Zn0.9375Mg0.0625S/GaP0.9375Sb0.0625 on Hg0.125Zn0.875S(001) by ML-HSE06 + spin-orbit coupling (remark: this method failed a lab check) -> CBM of GaP₀.₉₃₇₅Sb₀.₀₆₂₅ relative to Zn₀.₉₃₇₅Mg₀.₀₆₂₅S -0.06 eV
GaAs₁₋ₓSbₓ (x = 0.375)/In₀.₂₅Al₀.₅₆₂₅Ga₀.₁₈₇₅As₀.₃₇₅Sb₀.₆₂₅, pseudomorphic on Hg₀.₂₅Mg₀.₇₅Se(110) by ML-HSE06 + spin-orbit coupling (remark: this method failed a lab check) -> CBM of In₀.₂₅Al₀.₅₆₂₅Ga₀.₁₈₇₅As₀.₃₇₅Sb₀.₆₂₅ relative to GaAs₀.₆₂₅Sb₀.₃₇₅ 0.73 eV
In₀.₅₆₂₅Al₀.₄₃₇₅As₀.₁₈₇₅P₀.₇₅Sb₀.₀₆₂₅/GaAs, pseudomorphic on Ge(110) by ML-HSE06 + spin-orbit coupling (remark: this method failed a lab check) -> CBM of GaAs relative to In₀.₅₆₂₅Al₀.₄₃₇₅As₀.₁₈₇₅P₀.₇₅Sb₀.₀₆₂₅ -0.10 eV
Hg0.375Mg0.625S/Al0.3125Ga0.6875As0.5Sb0.5 on InP(001) by ML-HSE06 + spin-orbit coupling (remark: this method failed a lab check) -> CBM of Al₀.₃₁₂₅Ga₀.₆₈₇₅As₀.₅Sb₀.₅ relative to Hg₀.₃₇₅Mg₀.₆₂₅S 0.62 eV
ZnₓMg₁₋ₓS (x = 0.25)/ZnS₁₋ₓSeₓ (x = 0.625), pseudomorphic on GaAs(110) by ML-HSE06 + spin-orbit coupling (remark: this method failed a lab check) -> CBM of ZnS₀.₃₇₅Se₀.₆₂₅ relative to Zn₀.₂₅Mg₀.₇₅S -0.45 eV
Mg0.125Zn0.875O/In0.3125Al0.5Ga0.1875N on GaN(0001) by ML-HSE06 + spin-orbit coupling (remark: this method failed a lab check) -> CBM of In₀.₃₁₂₅Al₀.₅Ga₀.₁₈₇₅N relative to Mg₀.₁₂₅Zn₀.₈₇₅O -0.16 eV
ZnSe₁₋ₓTeₓ (x = 0.75)/ZnTe, pseudomorphic on AlSb(110) by ML-HSE06 + spin-orbit coupling (remark: this method failed a lab check) -> CBM of ZnTe relative to ZnSe₀.₂₅Te₀.₇₅ 0.45 eV
In0.5625Al0.4375As0.9375P0.0625/AlAs on Ge(110) by ML-HSE06 + spin-orbit coupling (remark: this method failed a lab check) -> CBM of AlAs relative to In₀.₅₆₂₅Al₀.₄₃₇₅As₀.₉₃₇₅P₀.₀₆₂₅ 0.12 eV
Si₁₋ₓGeₓ (x = 0.03125)/Si₁₋ₓGeₓ (x = 0.40625), pseudomorphic on Ge(110) by ML-HSE06 + spin-orbit coupling (remark: this method failed a lab check) -> CBM of Si₀.₅₉₃₇₅Ge₀.₄₀₆₂₅ relative to Si₀.₉₆₈₇₅Ge₀.₀₃₁₂₅ 0.24 eV
Si₀.₄₆₈₇₅Ge₀.₄₀₆₂₅Sn₀.₁₂₅/Zn₀.₃₁₂₅Mg₀.₆₈₇₅S₀.₆₂₅Se₀.₃₇₅, pseudomorphic on GaAs(001) by ML-HSE06 + spin-orbit coupling (remark: this method failed a lab check) -> CBM of Zn₀.₃₁₂₅Mg₀.₆₈₇₅S₀.₆₂₅Se₀.₃₇₅ relative to Si₀.₄₆₈₇₅Ge₀.₄₀₆₂₅Sn₀.₁₂₅ 0.32 eV
MgS/Hg₀.₀₆₂₅Cd₀.₃₁₂₅Mg₀.₆₂₅S, pseudomorphic on GaAs(001) by ML-HSE06 + spin-orbit coupling (remark: this method failed a lab check) -> CBM of Hg₀.₀₆₂₅Cd₀.₃₁₂₅Mg₀.₆₂₅S relative to MgS -0.86 eV
MgS0.25Se0.75/InAs0.1875P0.8125 on InP(001) by ML-HSE06 + spin-orbit coupling (remark: this method failed a lab check) -> CBM of InAs₀.₁₈₇₅P₀.₈₁₂₅ relative to MgS₀.₂₅Se₀.₇₅ -0.89 eV
HgₓCd₁₋ₓTe (x = 0.1875)/CdₓMg₁₋ₓTe (x = 0.8125), pseudomorphic on MgTe(001) by ML-HSE06 + spin-orbit coupling (remark: this method failed a lab check) -> CBM of Cd₀.₈₁₂₅Mg₀.₁₈₇₅Te relative to Hg₀.₁₈₇₅Cd₀.₈₁₂₅Te 0.43 eV
InₓGa₁₋ₓSb (x = 0.3125)/InₓAl₁₋ₓAs (x = 0.5), pseudomorphic on GaAs(001) by ML-HSE06 + spin-orbit coupling (remark: this method failed a lab check) -> CBM of In₀.₅Al₀.₅As relative to In₀.₃₁₂₅Ga₀.₆₈₇₅Sb 0.15 eV
In₀.₈₁₂₅Al₀.₁₈₇₅As₀.₅₆₂₅P₀.₄₃₇₅/MgSe, pseudomorphic on InP(001) by ML-HSE06 + spin-orbit coupling (remark: this method failed a lab check) -> CBM of MgSe relative to In₀.₈₁₂₅Al₀.₁₈₇₅As₀.₅₆₂₅P₀.₄₃₇₅ 0.73 eV
AlAs₁₋ₓSbₓ (x = 0.75)/InₓAl₁₋ₓAs (x = 0.75), pseudomorphic on GaSb(001) by ML-HSE06 + spin-orbit coupling (remark: this method failed a lab check) -> CBM of In₀.₇₅Al₀.₂₅As relative to AlAs₀.₂₅Sb₀.₇₅ -0.93 eV
In0.5625Al0.25Ga0.1875As/In0.9375Ga0.0625As on In0.9375Ga0.0625As(001) by ML-HSE06 + spin-orbit coupling (remark: this method failed a lab check) -> CBM of In₀.₉₃₇₅Ga₀.₀₆₂₅As relative to In₀.₅₆₂₅Al₀.₂₅Ga₀.₁₈₇₅As -0.34 eV
In0.25Ga0.75As/In0.75Ga0.25As0.625P0.375 on Zn0.3125Cd0.6875Se(001) by ML-HSE06 + spin-orbit coupling (remark: this method failed a lab check) -> CBM of In₀.₇₅Ga₀.₂₅As₀.₆₂₅P₀.₃₇₅ relative to In₀.₂₅Ga₀.₇₅As 0.02 eV
In₀.₀₆₂₅Al₀.₇₅Ga₀.₁₈₇₅N/Mg₀.₃₁₂₅Cd₀.₁₈₇₅Zn₀.₅O, pseudomorphic on In₀.₃₁₂₅Ga₀.₆₈₇₅N(0001) by ML-HSE06 + spin-orbit coupling (remark: this method failed a lab check) -> CBM of Mg₀.₃₁₂₅Cd₀.₁₈₇₅Zn₀.₅O relative to In₀.₀₆₂₅Al₀.₇₅Ga₀.₁₈₇₅N -0.96 eV
InₓGa₁₋ₓAs (x = 0.5)/GaAs₁₋ₓPₓ (x = 0.0625), pseudomorphic on In₀.₃₇₅Al₀.₆₂₅As(001) by ML-HSE06 + spin-orbit coupling (remark: this method failed a lab check) -> CBM of GaAs₀.₉₃₇₅P₀.₀₆₂₅ relative to In₀.₅Ga₀.₅As 0.27 eV
InAs/In₀.₁₂₅Ga₀.₈₇₅As₀.₁₂₅Sb₀.₈₇₅, pseudomorphic on InAs(001) by ML-HSE06 + spin-orbit coupling (remark: this method failed a lab check) -> CBM of In₀.₁₂₅Ga₀.₈₇₅As₀.₁₂₅Sb₀.₈₇₅ relative to InAs 0.69 eV
InP₁₋ₓSbₓ (x = 0.3125)/InₓAl₁₋ₓSb (x = 0.1875), pseudomorphic on InSb(110) by ML-HSE06 + spin-orbit coupling (remark: this method failed a lab check) -> CBM of In₀.₁₈₇₅Al₀.₈₁₂₅Sb relative to InP₀.₆₈₇₅Sb₀.₃₁₂₅ 1.31 eV
Al0.25Ga0.75As0.6875P0.3125/AlAs on GaAs(001) by ML-HSE06 + spin-orbit coupling (remark: this method failed a lab check) -> CBM of AlAs relative to Al₀.₂₅Ga₀.₇₅As₀.₆₈₇₅P₀.₃₁₂₅ -0.21 eV
Ge0.96875Sn0.03125/Si0.21875Ge0.6875Sn0.09375 on GaAs(110) by ML-HSE06 + spin-orbit coupling (remark: this method failed a lab check) -> CBM of Si₀.₂₁₈₇₅Ge₀.₆₈₇₅Sn₀.₀₉₃₇₅ relative to Ge₀.₉₆₈₇₅Sn₀.₀₃₁₂₅ 0.01 eV